Estimated by a model fitted to DFT

Formula	System	Theory	Equilibrium binding energy at mid-gap [eV]
wurtzite GaN	Ti_Ga-C_i pair	ML-estimated HSE06	0.39